Estimated by a model fitted to DFT

ML-r²SCAN+rVV10 gives the HfH₂ (112) (I4/mmm)/Ru (10-10) (P6₃/mmc) interface a work of separation of 3.67 J/m².
ML-r²SCAN+rVV10 predicts that the NiGe (011) (Pnma)/Ca₃V₂O₈ (201) (C2/m) interface (remark: this method failed a lab check: work of separation) has a work of separation of 0.77 J/m².
ML-r²SCAN+rVV10 gives P6222 TaGe2(10-11) on C2/m CoGe(110) a work of separation of 3.07 J/m².
ML-r²SCAN+rVV10 predicts that the TaGe₂ (10-10) (P6₂22)/V₃Sn (110) (Pm-3n) interface has a work of separation of 5.17 J/m².
ML-r²SCAN+rVV10 predicts that the Pt (100) (Fm-3m)/Co₂Si (101) (Pnma) interface has a work of separation of 4.79 J/m².
ML-r²SCAN+rVV10 predicts that Fm-3m Co2FeAl(111) on C2/m TaAs2(20-1) has a work of separation of 2.97 J/m².
ML-r²SCAN+rVV10 gives the ScS (100) (Fm-3m)/Nb₅Si₃ (100) (I4/mcm) interface a work of separation of 1.95 J/m².
ML-r²SCAN+rVV10 predicts that F-43m SiC(111)B on I41/amd CaCrO4(110) has a work of separation of 1.53 J/m².
ML-r²SCAN+rVV10 gives the Rh (111)–Na₂O (110) interface (remark: this method failed a lab check: a work of adhesion's change between two substrates) a work of separation of 1.42 J/m².
ML-r²SCAN+rVV10 gives the Ni₃Si (100) (Pm-3m)/Si (100) (Fd-3m) interface (remark: this method failed a lab check: work of separation) a work of separation of 3.89 J/m².
ML-r²SCAN+rVV10 predicts that P63/mmc K3P(0001) on R-3c IrF3(0001) has a work of separation of 2.06 J/m².
ML-r²SCAN+rVV10 predicts that the ZnO (10-10) (P6₃mc)/Sr₂Sn (100) (Pnma) interface has a work of separation of 1.52 J/m².
ML-r²SCAN+rVV10 gives P6/mmm ZrB2(10-11) on F-43m AlSb(100) (remark: this method failed a lab check: work of separation) a work of separation of 1.93 J/m².
ML-r²SCAN+rVV10 predicts that the Si (110) (Fd-3m)/Sb₂S₃ (101) (Pnma) interface has a work of separation of 1.34 J/m².
ML-r²SCAN+rVV10 gives the TiAlN₂ (001) (P4/mmm) [rock salt (100)]/Te (10-10) (P3₁21) interface (remark: this method failed a lab check: work of separation) a work of separation of 1.19 J/m².
ML-r²SCAN+rVV10 predicts that the Ni (111)–C49-structured TiSi₂ (001) interface (remark: this method has passed no lab check, and failed one on pairs that react) has a work of separation of 4.3 J/m².